Neural-network predictions for real and hypothetical materials (not first-principles results):

Compound & Symmetry & System & Functional & Remark & Result \\
\hline
orthorhombic Bi$_{4}$Se$_{3}$O$_{3}$ & Pmc2$_{1}$, No. 26 & O self-interstitial (O$_{\mathrm{i}}$), at the allowed chemical potentials that minimize its formation energy & ML-r²SCAN+rVV10 with HSE06 band edges & further charges may be stable & formation energy with the Fermi level at midgap 1.06 eV \\
rhombohedral GeS$_{2}$ & R$\bar{3}$m, No. 166 & F-for-S substitution (F$_{\mathrm{S}}$), at the allowed chemical potentials that minimize its formation energy & ML-r²SCAN+rVV10 with HSE06 band edges & further charges may be stable & formation energy with the Fermi level at midgap 0.12 eV \\
half-Heusler NiDySb & - & Sb monovacancy (V$_{\mathrm{Sb}}$), at the allowed chemical potentials that minimize its formation energy & ML-r²SCAN with HSE06 band edges & further charges may be stable & formation energy with the Fermi level at midgap 3.33 eV \\
tetragonal InSr$_{2}$AgS$_{4}$ & I$\bar{4}$2m, No. 121 & As-for-S substitution (As$_{\mathrm{S}}$), at the allowed chemical potentials that minimize its formation energy & ML-r²SCAN+rVV10 with HSE06 band edges & further charges may be stable & formation energy with the Fermi level at midgap 1.85 eV \\
monoclinic double perovskite MoCaSr$_{2}$O$_{6}$ & - & Li-for-Ca substitution (Li$_{\mathrm{Ca}}$), at the allowed chemical potentials that minimize its formation energy & ML-r²SCAN with HSE06 band edges & further charges may be stable & formation energy with the Fermi level at midgap 0.42 eV \\
monoclinic SnCdCu$_{2}$Se$_{3}$S & Cm, No. 8 & H interstitial (H$_{\mathrm{i}}$) & an ML model of the study of a defect (r²SCAN, against HSE06's band edges) & further charges may be stable & mid-gap defect formation energy in the most favourable chemical-potential limit 1.27 eV \\
monoclinic Y$_{2}$Rb$_{5}$Si$_{4}$O$_{13}$F & P2$_{1}$/m, No. 11 & S-for-F substitution (S$_{\mathrm{F}}$), at the allowed chemical potentials that minimize its formation energy & ML-r²SCAN with HSE06 band edges & further charges may be stable & formation energy with the Fermi level at midgap 0.99 eV \\
CdS & Pnma & Er on Cd's site, in the growth that favours it most & ML-r²SCAN+rVV10 with HSE06 band edges & further charges may be stable & formation energy with the Fermi level at midgap 0.21 eV \\
orthorhombic NbNa$_{3}$Te$_{4}$ & Pnma, No. 62 & S-for-Te substitution (S$_{\mathrm{Te}}$), at the allowed chemical potentials that minimize its formation energy & ML-r²SCAN+rVV10 with HSE06 band edges & further charges may be stable & formation energy with the Fermi level at midgap 0.24 eV \\
cubic In$_{2}$O$_{3}$ & Ia$\bar{3}$, No. 206 & Pd-for-In substitution (Pd$_{\mathrm{In}}$) & an ML model of the study of a defect (r²SCAN, against HSE06's band edges) & further charges may be stable & mid-gap defect formation energy in the most favourable chemical-potential limit 0.53 eV \\
orthorhombic BeHgS$_{2}$ & Pna2$_{1}$, No. 33 & Sb-for-S substitution (Sb$_{\mathrm{S}}$), at the allowed chemical potentials that minimize its formation energy & ML-r²SCAN with HSE06 band edges & further charges may be stable & formation energy with the Fermi level at midgap 2.19 eV \\
SiAs4Se8 & F-43m & C on As's site, in the growth that favours it most & ML-r²SCAN+rVV10 with HSE06 band edges & further charges may be stable & formation energy with the Fermi level at midgap 2.55 eV \\